Formula  Space group  Case  Functional  Remark  Result
tin (100) bonded to scheelite-structured hafnium germanate (001)  -  -  ML-r2SCAN+rVV10  this method failed a lab check  ideal work of separation 0.4 J m-2
film of bcc tungsten (110) on rubidium telluride (110), lattice match 2  -  -  ML-r2SCAN+rVV10  this method failed a lab check  ideal work of separation 1.1 J m-2
HgMnF₄ (010) surface  P2₁/c  from the bulk band edges  ML-r2SCAN+U  -  ionisation energy 6.4 eV
Y₅Co₄ (109) surface  I4/mmm  -  ML-r2SCAN  -  work function 3.2 eV
MgScAlSe₄  Imma  -  ML-r2SCAN+rVV10  without LO-TO splitting  highest Γ-point phonon frequency 367 cm-1
ZrTiN  Cmmm  -  ML-r2SCAN  -  estimated bandgap 0.0 eV
vanadium nitride (100)/zinc telluride (111)B contact, lattice match 2  -  -  ML-r2SCAN+rVV10 with HSE06 band edges  this method failed a lab check  n-SBH 1.2 eV
R-3m RbDyS2(10-14) on Im-3m Cr(110)  -  -  ML-r2SCAN+rVV10  this method failed a lab check  ideal work of separation 1.5 J m-2